Output of a DFT surrogate for real and hypothetical materials.

Q: What does ML-DFT (r2SCAN) give for AlNbVCo (P4mm, no. 99)?
A: The permittivity at 633 nm (ε1) is 4.6.